{"formula": "Ag2GaBS4", "sg": "I-4", "case": "sulfur vacancy, growth conditions most conducive to defect formation", "xc": "ML-r²SCAN with HSE06 band edges", "remark": "further charges may be stable", "formation energy with the Fermi level at midgap [eV]": 1.78}
{"formula": "Im-3m W(111) on Pm-3m NdB6(111)", "xc": "ML-r²SCAN+rVV10", "remark": "this method failed a lab check", "work of separation (WoS) [J m⁻²]": 3.08}
{"formula": "SrLa2Cd2S2(10-14) surface", "sg": "R-3m", "xc": "ML-GGA-PBEsol", "work function Φ [eV]": 2.87}
{"formula": "PdAsTe4(201) surface", "sg": "P2/m", "xc": "ML-r²SCAN+rVV10", "work function Φ [eV]": 4.91}
{"formula": "Mg2Sb2O7", "sg": "Fd-3m", "case": "temperature: 300 K", "xc": "ML-r²SCAN", "phonon thermal conductivity of the isotopically pure crystal [W/(m K)]": 5.5}
{"formula": "cubic MgO(100)/tetragonal ZrO2(101) heterointerface", "xc": "ML-r²SCAN+rVV10 with HSE06 band edges", "barrier height for holes going from MgO to ZrO2 [eV]": 0.99}
{"formula": "Sr7Li4W5N6", "sg": "Cmcm", "case": "neutral N vacancy, N-rich", "xc": "ML-r²SCAN", "ΔEf [eV]": 3.62}
{"formula": "TaNaW2S8", "sg": "P21/c", "xc": "ML-r²SCAN+rVV10", "formation enthalpy [eV per atom]": -0.89}